a-Si₂₂Sb₄₅Te₃₃
functional: ML-r²SCAN+rVV10
remark: a learned potential made the glass
Young's modulus E: 28.0 GPa

tetragonal Cs₃SiF₇ (#127)
functional: ML-r2SCAN
remark: without LO-TO splitting
highest optical phonon frequency at Γ: 739 cm^-1